Values estimated by a neural network for known or invented materials (not first-principles results)

ML-r²SCAN+rVV10 predicts that the Pb (111)–1L TiS3 interface has an unrelaxed separation energy per unit area of 0.50 J/m².
ML-r²SCAN+rVV10 gives monolayer SnO on Ti(10-11) an unrelaxed separation energy per unit area of 1.94 J/m².
ML-r²SCAN+rVV10 predicts that monolayer SnS on Zn(10-10) has an unrelaxed separation energy per unit area of 0.52 J/m².
ML-r²SCAN+rVV10 gives the Sb (0001)–1L BiOCl interface an unrelaxed separation energy per unit area of 0.24 J/m².
ML-r²SCAN+rVV10 gives the CuZn (110)–1L Sb2Te3 interface an unrelaxed separation energy per unit area of 0.82 J/m².
ML-r²SCAN+rVV10 gives the Ta2Se–1L MoSSe (Se side down) interface an unrelaxed separation energy per unit area of 0.34 J/m².
ML-r²SCAN+rVV10 predicts that the VS2–1L phosphorene interface has an unrelaxed separation energy per unit area of 0.33 J/m².
ML-r²SCAN+rVV10 predicts that monolayer BiOI on VTe2 has an unrelaxed separation energy per unit area of 0.23 J/m².
ML-r²SCAN+rVV10 gives the Ru (10-11)–1L BiOBr interface an unrelaxed separation energy per unit area of 0.65 J/m².
ML-r²SCAN+rVV10 gives monolayer WS2 on ZrTe2 an unrelaxed separation energy per unit area of 0.27 J/m².
ML-r²SCAN+rVV10 gives the Tl (0001)–1L SnS interface an unrelaxed separation energy per unit area of 0.49 J/m².
ML-r²SCAN+rVV10 gives the TaC (100)–1L HfS2 interface an unrelaxed separation energy per unit area of 1.04 J/m².
ML-r²SCAN+rVV10 predicts that the Cd (0001)–1L MoS2 interface has an unrelaxed separation energy per unit area of 0.49 J/m².
ML-r²SCAN+rVV10 gives the Sb (0001)–1L GaSe interface an unrelaxed separation energy per unit area of 0.22 J/m².
ML-r²SCAN+rVV10 predicts that the NbC (100)–1L WSe2 interface has an unrelaxed separation energy per unit area of 0.57 J/m².
ML-r²SCAN+rVV10 predicts that the Ta (100)–1L WS2 interface has an unrelaxed separation energy per unit area of 2.06 J/m².